A fitted model's guesses for possibly hypothetical materials

## HfO2/crystalline Mo3Ag interface, with 2 O/nm² at the interface
ML-DFT (r2SCAN) results
remark: a learned potential made the glass; this method failed a lab check
Φ_m,eff: 4.20 eV

## HfO2/crystalline MoNi interface
ML-DFT (r2SCAN) results
remark: a learned potential made the glass; this method failed a lab check
Φ_m,eff: 4.24 eV

## Al2O3/ReTa interface
ML-DFT (r2SCAN) results
remark: a learned potential made the glass; this method failed a lab check
Φ_m,eff: 3.93 eV

## ZrO2/Au3Al interface
ML-DFT (r2SCAN) results
remark: a learned potential made the glass; this method failed a lab check
Φ_m,eff: 4.16 eV

## ZrO2/Ir3In interface
ML-DFT (r2SCAN) results
remark: a learned potential made the glass; this method failed a lab check
Φ_m,eff: 4.38 eV

## Ni3Pt on amorphous Al2O3 with 4.5 O/nm² between them
ML-DFT (r2SCAN) results
remark: a learned potential made the glass; this method failed a lab check
Φ_m,eff: 5.74 eV

## HfSiO4/crystalline Cr3V interface, with 7 O/nm² at the interface
ML-DFT (r2SCAN) results
remark: a learned potential made the glass; this method failed a lab check
Φ_m,eff: 4.81 eV

## crystalline Tc on amorphous HfO2 with 7 O/nm² between them
ML-DFT (r2SCAN) results
remark: a learned potential made the glass; this method failed a lab check
Φ_m,eff: 4.98 eV

## HfSiO4/crystalline Ag3Nb interface
ML-DFT (r2SCAN) results
remark: a learned potential made the glass; this method failed a lab check
Φ_m,eff: 4.22 eV

## crystalline W3ScN4 on amorphous ZrO2
ML-DFT (r2SCAN) results
remark: a learned potential made the glass; this method failed a lab check
Φ_m,eff: 3.77 eV

## ZrO2/Y3Sc interface
ML-DFT (r2SCAN) results
remark: a learned potential made the glass; this method failed a lab check
Φ_m,eff: 3.58 eV

## HfSiO4/Au3Co interface
ML-DFT (r2SCAN) results
remark: a learned potential made the glass; this method failed a lab check
Φ_m,eff: 4.96 eV

## HfO2/crystalline ScZrN2 interface
ML-DFT (r2SCAN) results
remark: a learned potential made the glass; this method failed a lab check
Φ_m,eff: 3.45 eV

## SiO2/W3Ti interface
ML-DFT (r2SCAN) results
remark: a learned potential made the glass; this method failed a lab check
Φ_m,eff: 3.97 eV

## HfO2/largely disordered CdTa interface, with 7 O/nm² at the interface
ML-DFT (r2SCAN) results
remark: a learned potential made the glass; this method failed a lab check
Φ_m,eff: 4.09 eV

## Al2O3/crystalline VWN2 interface
ML-DFT (r2SCAN) results
remark: a learned potential made the glass; this method failed a lab check
Φ_m,eff: 3.79 eV